These calculated values have been blurred a little, so none is exact

[approximate HSE06] HfZrO4 [Pc], 1NN complex of the Y_Hf substitutional defect with Al at a site normally held by Hf, an ordered alloy (remark: the host may rearrange around Al_Hf–Y_Hf(0)): defect-pair binding energy for Al_Hf(0) + Y_Hf(0) → Al_Hf–Y_Hf(0) = 1.71 eV
[approximate HSE06] sapphire (Al2O3), Ge on Al's site next to Y on Al's site: complex binding energy with E_F at the valence band's top = -0.03 eV
[approximate HSE06] monoclinic HfO2, single Nb atom replacing Hf as a nearest neighbour of Ca occupying one Hf site: binding energy of the -3 complex = 0 eV
[approximate HSE06] α-quartz SiO2, 1NN complex of a single Mg atom replacing Si with the H interstitial (remark: the host may rearrange around Mg_Si–H_i(+2); the host may rearrange around Mg_Si(+1); a lower state of Mg_Si(+1) may be missing): reaction energy gain for Mg_Si(+1) + H_i(+1) → Mg_Si–H_i(+2) = 0.99 eV
[approximate HSE06] 4H-SiC, 1NN complex of As occupying one Si site with the O interstitial: fixed-charge binding energy (q = -1) = 0.69 eV
[approximate HSE06] C [Fd-3m], As_C-As_C complex: equilibrium binding energy at the valence band's top = -3.4 eV
[approximate HSE06] monoclinic ZrO2, Si on Zr's site next to Ta on Zr's site: binding energy (positive if they attract) (Si_Zr(+1) + Ta_Zr(+1) → Si_Zr–Ta_Zr(+2)) = 0.04 eV
[approximate HSE06] 2H-MoS2 [P63/mmc], first-neighbour pair formed by a single N atom replacing S and a vacant Mo site (remark: N_S–v_Mo can rearrange into a lower defect): binding energy of the pair in charge state 0 = 1.14 eV
[approximate HSE06] α-GaN, Fe_Ga-O_N pair: binding energy evaluated at the conduction band's bottom = 0.93 eV
[approximate HSE06] 2H-AlN, first-neighbour pair formed by an interstitial H atom and H at an interstitial site: charge-conserving binding energy for H_i(-1) + H_i(+1) → H_i–H_i(0) = 1.76 eV
[approximate HSE06] diamond cubic Si, nearest-neighbor pair of substitutional sulfur on the silicon sublattice and bismuth replacing a silicon atom: binding energy in the neutral charge state = 1.55 eV
[approximate HSE06] alpha-SnO [P4/nmm], F_O-Ga_Sn pair: binding energy (positive if they attract) (between neutral defects) = 0.44 eV
[approximate HSE06] β-Ga2O3, sulfur substituting for oxygen paired with substitutional silicon on the gallium sublattice (remark: S_O–Si_Ga(+5) has rearranged away from the named sites; S_O–Si_Ga(+5) may not be converged; the host may rearrange around S_O–Si_Ga(+5); S_O(+4) may not be converged; the host may rearrange around S_O(+4)): association energy for S_O(+4) + Si_Ga(+1) → S_O–Si_Ga(+5) = -1.1 eV
[approximate HSE06] hafnon, HfSiO4, N occupying one O site paired with Ti at a site normally held by Hf at nearest-neighbour distance (remark: N_O–Ti_Hf(+4) may not be converged; the host may rearrange around N_O–Ti_Hf(+4)): binding energy of the complex formed via N_O(+4) + Ti_Hf(0) → N_O–Ti_Hf(+4) = 1.12 eV
[approximate HSE06] h-BN [P63/mmc], B monovacancy in the first coordination shell of a single Be atom replacing B (remark: Be_B–v_B(-4) may not be converged; Be_B–v_B can rearrange into a lower defect; v_B(-3) may not be converged; v_B can rearrange into a lower defect): energy lowering upon pairing, Be_B(-1) + v_B(-3) → Be_B–v_B(-4) = -1.38 eV
[approximate HSE06] wurtzite ZnO [P63mc], complex of Al on the Zn site and S substituting for O: equilibrium binding energy at mid-gap = -0.46 eV